Surrogate-model predictions

Crystal; Symmetry; Case; Theory; Remark; Result
α-gallium(III) nitride; -; Re_Ga–C_Ga; surrogate HSE06; shallow levels aren't counted; (+1/0) level relative to the valence band maximum 2.58 eV
diamond-cubic germanium; -; vacancy-assisted diffusion of substitutional phosphorus on germanium sites, charge state +1; estimated r2SCAN; -; migration barrier 1.46 eV
ceria (cerium dioxide); Fm-3m, no. 225; Be_i–Ga_Ce; estimated HSE06; -; pair binding energy for Ga_Ce^-1 + Be_i^0 ⇌ (Ga_Ce-Be_i)^-1 (> 0 is attractive) 1.4 eV
CuAu-type In0.5Ga0.5As; -; Si_In–Hf_Ga, an ordered alloy; estimated HSE06; -; pair binding energy for neutral defects (> 0 is attractive) -0.23 eV
beta-gallium(III) oxide; -; W_Ga–Ge_Ga; ML-estimated HSE06; -; pair binding energy for n-type limit, E_F = E_c (> 0 is attractive) -0.05 eV
c-boron nitride; -; Li_B–Li_B; ML-predicted HSE06; shallow levels aren't counted; (−1/−2) level relative to the valence band maximum 2.15 eV
periclase (magnesia); -; Na_Mg–As_Mg; surrogate HSE06; -; pair binding energy for neutral defects (> 0 is attractive) 5.2 eV
cubic gallium(III) arsenide; -; Mg_Ga–Ga_As; estimated HSE06; -; pair binding energy for neutral defects (> 0 is attractive) 0.9 eV
4H-silicon carbide; -; migration of the arsenic interstitial, charge state -1; estimated HSE06; -; migration barrier 1.67 eV
zincblende gallium(III) phosphide; F-43m, no. 216; La_Ga–K_Ga; surrogate HSE06; shallow levels aren't counted; (0/−1) level relative to the valence band maximum 0.73 eV
α-quartz silicon dioxide; P3_221, no. 154; O_i–Nb_Si; ML-HSE06; shallow levels aren't counted; (−2/−3) level relative to the valence band maximum 7.62 eV
anatase (titania); -; Ca_Ti–Ag_Ti; ML-estimated HSE06; -; pair binding energy for neutral defects (> 0 is attractive) 0.66 eV